Estimated by a model fitted to DFT

Calculations on Re (0001) grown on TiN (100) with ML-r2SCAN+rVV10 yield an ideal work of separation of 2.45 J m-2.
With ML-r2SCAN+rVV10, we obtain for SiTe2 (0001) grown on cubic ZnS (110) (remark: this method failed a lab check: work of separation) an ideal work of separation of 0.2 J m-2.
With ML-r2SCAN+rVV10, we obtain for LaGa2 (0001) grown on BaAgP (0001) (remark: this method failed a lab check: work of separation) an ideal work of separation of 1.09 J m-2.
Calculations on Pm-3m BaMoO3(111) on Fm-3m Pt(100) with ML-r2SCAN+rVV10 yield an ideal work of separation of 4.42 J m-2.